Machine-learning estimates, not calculations

{"formula": "C", "sg": "Fd-3m", "case": "single B atom replacing C immediately neighbouring Ga substituting for C", "xc": "ML-predicted HSE06", "binding energy (positive if they attract) (between neutral defects) [eV]": 2.39}
{"formula": "monoclinic ZrO2", "case": "first-neighbour pair formed by Al occupying one Zr site and the C_Zr substitutional defect", "xc": "estimated HSE06", "remark": "shallow levels aren't counted", "thermodynamic charge transition level (-1/-3) from the valence band [eV]": 4.35}
{"formula": "rhombohedral perovskite LaAlO3", "case": "complex of Cu replacing a La atom and substitutional Mg on the La sublattice", "xc": "ML-estimated HSE06", "binding energy of the pair in charge state -2 [eV]": 0.19}
{"formula": "HfO2", "sg": "Pca21", "case": "Ti_Hf-H_i pair", "xc": "estimated HSE06", "binding energy (positive if they attract) (Ti_Hf(-1) + H_i(-1) → Ti_Hf–H_i(-2)) [eV]": 0.03}
{"formula": "zinc-blende GaAs", "case": "single Zr atom replacing Ga with interstitial Ga as its nearest neighbour", "xc": "ML-predicted HSE06", "binding energy of the complex formed via Zr_Ga(+1) + Ga_i(+3) → Zr_Ga–Ga_i(+4) [eV]": -0.72}
{"formula": "bixbyite In2O3", "case": "substitutional S on the O site and one Re atom in place of a host In atom side by side", "xc": "ML-estimated HSE06", "remark": "shallow levels aren't counted", "location of ε(+2/+1) above the valence band edge [eV]": 2.15}
{"formula": "HfZrO4", "sg": "Pc", "case": "Ti on Zr's site next to interstitial H, an ordered alloy", "xc": "ML-estimated HSE06", "fixed-charge binding energy for Ti_Zr(0) + H_i(+1) → Ti_Zr–H_i(+1) [eV]": 0.17}
{"formula": "CuAu-type InGaAs2", "case": "La replacing a Ga atom beside substitutional Ca on the In sublattice, an ordered alloy", "xc": "ML-HSE06", "neutral-state association energy [eV]": 0.05}
{"formula": "zinc-blende InP", "sg": "F-43m", "case": "Fe_In-Na_i pair", "xc": "ML-HSE06", "binding energy for all-neutral constituents [eV]": 1.14}
{"formula": "SiGe, ordered as zinc blende (the real alloy is random)", "case": "F_i-N_i complex", "xc": "estimated HSE06", "binding energy with the Fermi level at mid-gap [eV]": 1.01}
{"formula": "wurtzite AlN", "case": "calcium on the aluminum site next to a tungsten atom occupying an aluminum site", "xc": "surrogate HSE06", "fixed-charge binding energy (q = +2) [eV]": 1.65}
{"formula": "crystalline InGaZnO4, with Ga and Zn ordered in rows", "case": "Sn at a site normally held by In with As on the O sublattice as its nearest neighbour", "xc": "estimated HSE06", "pair binding energy (As_O(+3) + Sn_In(+1) → As_O–Sn_In(+4)) [eV]": -1.09}
{"formula": "rutile TiO2", "case": "extra Na atom between lattice sites and a single Ti interstitial side by side", "xc": "ML-HSE06", "neutral-state association energy [eV]": 0.14}
{"formula": "quartz-type GeO2", "case": "complex of F in place of one O atom and La at a Ge site", "xc": "ML-predicted HSE06", "remark": "shallow levels aren't counted", "position of the +1/0 level above the VBM [eV]": 1.27}